Neural-network predictions (not simulated directly):

At the ML-HSE06 level, tetragonal Cd₂SnGeSb₄ in I-4 shows a predicted bandgap energy of 0.21 eV.